Estimates for ideal, clean interfaces

surrogate r²SCAN+rVV10 predicts that Pnma Ru2Si(001) on Fm-3m Co2MnGa(100) has a work of separation of 4.61 J m-2.
surrogate r²SCAN+rVV10 gives Fm-3m Pd(100) on Fd-3m Si(110) (remark: this method failed a lab check: work of separation) a work of separation of 4.7 J m-2.